However they are worded, all statements below give machine-learned estimates of the named method's results, not calculations or measurements. Some random noise has been added.

Surrogate r2SCAN predicts the dopant segregation energy (best interface site relative to the semiconductor interior, negative if the interface is preferred) for interstitial F at the junction of Lu (hcp) and Si(001) (remark: an idealized interface) to be -3.2 eV.
Density functional theory with surrogate r2SCAN puts the segregation energy (dopant energy at the best interface site minus that inside the semiconductor) for Ti at an interstitial site at the interface that Ge(001) forms with Bi (remark: an idealized interface) at -1.0 eV.
Evaluating the best-site segregation energy for an extra Sc atom between lattice sites at the Si(001) face beneath a layer of Er (remark: an idealized interface) with surrogate r2SCAN gives -1.2 eV.
For the complex formed when one S atom in an interstitial position joins the P4V complex in Ge, we find the surrogate HSE06 incremental binding energy (separate cluster and interstitial minus the combined complex, all neutral) to be 1.8 eV.
According to surrogate r2SCAN+rVV10, the interfacial work of separation for the Au(111)/SrO-ended cubic perovskite-type SrTiO3(001) boundary decorated with 4.4 atoms of S per square nanometre (remark: this method failed a lab check: a work of adhesion's change between two substrates) equals about 0.8 J/m2.
The value we adopt for the surrogate r2SCAN dopant segregation energy (positive if the dopant prefers the semiconductor interior to every interface site) of one C atom in place of a host Si atom at the boundary between Si(111) and a film of Ta5Si3 (remark: an idealized interface) is about -0.22 eV.
The surrogate HSE06 defect-pair binding energy for GeO2 (P3121) with the Be-on-Ge substitution sitting right next to a vacant O site (remark: all defects neutral) is 4.6 eV.
